# Approximate values from a learned model for possibly hypothetical materials (not simulated directly)

We ran ML-r²SCAN+rVV10 with HSE06 band edges on monolayer PdS2 on NbSe2 (remark: this method failed a lab check) and found that its electron barrier is 1.49 eV.